Estimates from a network trained on simulations for known or invented materials (not first-principles results).

Calculations on the (110) surface of WRu3 (Pm-3m) with ML-r2SCAN meta-GGA yield a ΔE<sub>ads</sub>(NH<sub>3</sub>) at the r²SCAN level of -1.1 eV. Calculations on amorphous Ta66Y34 oxide with ML-r2SCAN with HSE06's shift (remark: a learned potential made the glass; this method failed a lab check) yield a predicted optical band gap E<sub>g</sub> from the Tauc plot of 4.8 eV. With ML-r2SCAN meta-GGA, we obtain for a (120)-oriented V<sub>2</sub>Ni<sub>21</sub>Zn<sub>5</sub> surface (Amm2) a ΔE<sub>ads</sub>(CO) at the r²SCAN level of -2.1 eV. With ML-r2SCAN meta-GGA, we obtain for La2Pd12Si7 (R-3m) a predicted bandgap of 0.0 eV. With ML-r2SCAN meta-GGA, we obtain for NpPt<sub>2</sub>In<sub>7</sub> (I4/mmm) a predicted bandgap of 0.0 eV. Calculations on a neutral N-site vacancy in Ni3AuN (Cmcm) (N-rich conditions) with ML-r2SCAN meta-GGA yield a ΔE<sub>f</sub> of 0.8 eV. With ML-r2SCAN+rVV10 with HSE06 band edges, we obtain for the cubic AgCl(100)/rhombohedral GeSb<sub>2</sub>Te<sub>4</sub>(0001) interface a valence band offset E<sub>v</sub>(AgCl) − E<sub>v</sub>(GeSb<sub>2</sub>Te<sub>4</sub>) of -0.9 eV. Calculations on ZrHfTa<sub>2</sub>O<sub>6</sub>N<sub>2</sub> (P-1) with ML-r2SCAN meta-GGA yield an ε<sub>inf</sub> of 6.2. With ML-r2SCAN+rVV10, we obtain for C2/c Y2GeO5(10-1) on I4/mmm XeF2(110) (remark: this method failed a lab check) an ideal work of separation of 0.6 J/m^2. With ML-r2SCAN+rVV10, we obtain for Hf–C–H glass (36 at.% Hf, 33 at.% C and 31 at.% H, density 2.694 g/cm³) (remark: a learned potential made the glass) a modulus of elasticity of 259 GPa. With ML-r2SCAN+rVV10, we obtain for Ti<sub>3</sub>InBi (P4/nmm) a predicted bandgap of 0.0 eV. With ML-r2SCAN+rVV10 with HSE06 band edges, we obtain for Fm-3m Mg2Ge(110) on Fm-3m Cs2ZrCl6(100), fit 2 a valence band offset E<sub>v</sub>(Mg<sub>2</sub>Ge) − E<sub>v</sub>(Cs<sub>2</sub>ZrCl<sub>6</sub>) of 4.2 eV. With ML-r2SCAN meta-GGA, we obtain for a (100)-oriented Zr<sub>2</sub>Ta<sub>3</sub>Si<sub>4</sub> surface (P2<sub>1</sub>/c) a surface energy σ of 2.0 J/m^2. With ML-DFT (PBEsol), we obtain for a (211)-oriented Ti<sub>6</sub>CoNi surface (I4/mmm) a surface energy σ of 2.2 J/m^2. With ML-r2SCAN meta-GGA, we obtain for an Ir<sub>3</sub>Pb gate electrode on a-SiO<sub>2</sub> (remark: a learned potential made the glass) a work of separation W<sub>sep</sub> without relaxation of 0.1 J/m^2. With ML-r2SCAN+rVV10, we obtain for BaSeBr (C2/m) a predicted bandgap of 2.1 eV.